- AsMg₂Rh₂ (100) (space group P4/mbm): ML-r2SCAN meta-GGA specific surface energy 1.11 J m⁻²